Estimates for ideal, clean interfaces

According to estimated r2SCAN+rVV10, P4/nmm InBi(001) on P-6m2 InSe(0001) (remark: this method failed a lab check: work of separation) has an ideal work of separation (W$_{sep}$) of 0.2 J/m2.

At the estimated r2SCAN+rVV10 level, AlB2-type YbSi$_2$(10$\bar{1}$1)/hexagonal Mg(10$\bar{1}$0) shows an ideal work of separation (W$_{sep}$) of 1.4 J/m2.

According to estimated r2SCAN+rVV10, tetragonal ZnGa$_2$Se$_4$(100)/cubic ZnS(110) has an ideal work of separation (W$_{sep}$) of 0.2 J/m2.

According to estimated r2SCAN+rVV10, monoclinic Ir$_4$Si$_5$(001)/rhombohedral RbHoS$_2$(0001) (remark: this method failed a lab check: work of separation) has an ideal work of separation (W$_{sep}$) of 0.3 J/m2.

According to estimated r2SCAN+rVV10, β-Ta$_2$N(0001)/cubic Yb(100) has an ideal work of separation (W$_{sep}$) of 2.8 J/m2.

At the estimated r2SCAN+rVV10 level, trigonal SiTe$_2$(10$\bar{1}$0)/δ-Ni$_2$Si(001) shows an ideal work of separation (W$_{sep}$) of 1.9 J/m2.

At the estimated r2SCAN+rVV10 level, TiO$_2$(110) (brookite structure) covered by Ag(001) (remark: this method failed a lab check: a work of adhesion's change between two substrates) shows a separation work of 0.8 J/m2.

According to estimated r2SCAN+rVV10, monoclinic Co$_2$Al$_9$(101)/rhombohedral NaRhO$_2$(0001) (remark: this method failed a lab check: work of separation) has an ideal work of separation (W$_{sep}$) of 1.3 J/m2.

According to estimated r2SCAN+rVV10, tetragonal Pt$_3$Ge(112)/cubic BaNbO$_3$(110) has an ideal work of separation (W$_{sep}$) of 2.1 J/m2.

At the estimated r2SCAN+rVV10 level, orthorhombic Ta$_5$B$_6$(010)/anti-Ruddlesden-Popper Ca$_4$P$_2$O(001) (remark: this method failed a lab check: work of separation) shows an ideal work of separation (W$_{sep}$) of 1.7 J/m2.

According to estimated r2SCAN+rVV10, hexagonal BaAg$_5$(10$\bar{1}$0)/tetragonal Cu$_2$CdSiTe$_4$(110) (remark: this method failed a lab check: work of separation) has an ideal work of separation (W$_{sep}$) of 1.2 J/m2.

At the estimated r2SCAN+rVV10 level, Ta$_2$O$_5$(111) (B-type pentoxide type) covered by Be(0001) (remark: this method failed a lab check: a work of adhesion's change between two substrates) shows a separation work of 0.7 J/m2.

At the estimated r2SCAN+rVV10 level, LiTaO$_3$(10$\bar{1}$0) (lithium niobate type) covered by RuAl(110) (remark: this method failed a lab check: a work of adhesion's change between two substrates) shows a separation work of 1.4 J/m2.

According to estimated r2SCAN+rVV10, cubic PrN(100)/cubic Si(100) has an ideal work of separation (W$_{sep}$) of 2.7 J/m2.

At the estimated r2SCAN+rVV10 level, Zn(0001) on TiSi(210) (FeB structure) (remark: this method has passed no lab check, and failed one on pairs that react) shows a separation work of 1.9 J/m2.

According to estimated r2SCAN+rVV10, orthorhombic Ag$_2$SO$_4$(011)/cubic KTaO$_3$(110) has an ideal work of separation (W$_{sep}$) of 1 J/m2.

At the estimated r2SCAN+rVV10 level, antiperovskite Ti$_3$AlN(100)/tetragonal BaTiO$_3$(100) (remark: this method failed a lab check: work of separation) shows an ideal work of separation (W$_{sep}$) of 3.8 J/m2.

According to estimated r2SCAN+rVV10, Fm-3m Al(110) on F-43m AlAs(111)A (remark: this method failed a lab check: work of separation) has an ideal work of separation (W$_{sep}$) of 1.3 J/m2.

According to estimated r2SCAN+rVV10, hexagonal LiPd(0001)/hexagonal ZnS(10$\bar{1}$0) (remark: this method failed a lab check: work of separation) has an ideal work of separation (W$_{sep}$) of 1.3 J/m2.

At the estimated r2SCAN+rVV10 level, cubic HoTe(100)/hexagonal NbN(10$\bar{1}$0) shows an ideal work of separation (W$_{sep}$) of 1.7 J/m2.

At the estimated r2SCAN+rVV10 level, W$_2$B(101) (CuAl2 type) covered by Pb(001) (remark: this method has passed no lab check, and failed one on pairs that react) shows a separation work of 2.2 J/m2.

According to estimated r2SCAN+rVV10, P6/mmm TaB2(10-12) on P63mc CuI(11-20) (remark: this method failed a lab check: work of separation) has an ideal work of separation (W$_{sep}$) of 1.6 J/m2.

According to estimated r2SCAN+rVV10, orthorhombic Nb$_2$B$_3$(010)/orthorhombic NiSi(001) has an ideal work of separation (W$_{sep}$) of 4 J/m2.

At the estimated r2SCAN+rVV10 level, antiperovskite Ti$_3$AlN(110)/hexagonal PtSn(10$\bar{1}$1) shows an ideal work of separation (W$_{sep}$) of 4.4 J/m2.